Neural-network predictions for possibly hypothetical materials (not calculations).

compound, space group, case, functional, remark, result
orthorhombic CsTaWN4, "Pmmm, no. 47", -, ML-r2SCAN, -, hole mass 0.95 m_e
a-SiO2/a-HfO2 heterostructure with a ternary oxide interlayer of 75 cation% Sc and 25 cation% La, -, -, ML-r2SCAN, a learned potential made the glass; this method failed a lab check; the HfO2 is largely crystalline, threshold shift -0.282 V
NiB, Pnma, (210) surface, ML-r2SCAN, -, adsorption energy of N by r2SCAN -0.44 eV
La2AgAl2, C2/m, "neutral La vacancy, La-rich", ML-r2SCAN, -, formation energy 2.66 eV
monoclinic KCa3GaFe2Ge3O14, "Cm, no. 8", -, ML-r2SCAN+rVV10, -, bulk modulus 99 GPa
crystalline AlHfN2 on amorphous ZrO2, -, -, ML-r2SCAN, a learned potential made the glass; this method failed a lab check, effective work function 3.61 eV
orthorhombic Ti6Co2Rh, "Immm, no. 71", -, ML-r2SCAN, -, bulk modulus 153 GPa
(311)-oriented cubic Hg3BeTe4 surface, "P-43m, no. 215", from the bulk band edges, ML-HSE06, -, ionization potential 5.32 eV
orthorhombic Ba2ThH8, "Immm, no. 71", T/K = 300, ML-r2SCAN, -, isotopically pure lattice thermal conductivity 6.6 W/(m K)
tetragonal La2Ni4ZnAs3, "P-4m2, no. 115", -, ML-r2SCAN, -, bulk modulus 123 GPa
tetragonal Al, "I4/mmm, no. 139", isolated Ir impurity, ML-r2SCAN, -, heat of solution from its element -2.09 eV
cubic Ca3GeO, "Pm-3m, no. 221", dysprosium substituting for calcium (DyCa), ML-HSE06, further charges may be stable; 4f levels left out, transition level above valence band (+1/0) 0.43 eV
orthorhombic LaTiB4, "Cmmm, no. 65", -, ML-r2SCAN, -, predicted band gap 0.00 eV
1L-ZrS2 on an Y(0001) electrode, -, -, ML-r2SCAN+rVV10, -, unrelaxed work of separation 3.01 J/m²
orthorhombic ScNb3Cd2Ga12Pt, "Pnma, no. 62", -, "ML-r2SCAN, from the Fermi surface", -, mean plasma frequency 2.66 eV
rhombohedral Ba2SrTeO6, "R-3, no. 148", "chlorine substituting for oxygen (ClO), in the growth limit that most favours this defect", ML-r2SCAN with HSE06 band edges, further charges may be stable, formation energy with Fermi level in mid gap 2.27 eV